Estimates, from a fitted model

ML-estimated average volume per atom [Å³]
Nd2Ti2O5Se2 = 16.18
Ba2CuSi2O6F2 = 14.88
bismuth vanadium lead selenide (BiVPb4Se8) = 27.2
MoSnRh2 intermetallic = 15.29
K7H12Ni4C16N16O6 = 14.12
CsSeNO2 = 20.9
LiS12N2O3 = 21.1
Ho6Pb8OF32 = 14.55
tantalum aluminum boride (Ta7Al3B8) = 11.41
BaCuH4O4 = 10.44
RbMgSiO3F = 13.98
LaAgGa intermetallic = 23.6
KBiCO2F3 = 14.17
K3HCo2O9 = 14.83
AlCCe3 = 25.5
cadmium copper bismuth oxide (CdCu2Bi2O6) = 13.92
Ag2ZnCl4 = 24.1
Cs2CoSnTe4 = 39.7
AlV6H20C4N4O18 = 9.81
ZrMn3Ga intermetallic = 14.94
O3CrH = 11.22
C4Cl4O = 18.63
barium iron arsenide (BaFe5As3) = 16.56
K3YbC4N4O2 = 18.44